1. Ag$_2$VO$_2$(AsO$_4$) in P$\bar{1}$, nitrogen replacing oxygen (N$_{\mathrm{O}}$), Δμ at the growth limit of lowest defect ΔH$_f$: ML-r²SCAN with HSE06 band edges (remark: further charges may be stable) formation energy with the Fermi level at midgap 3.65 eV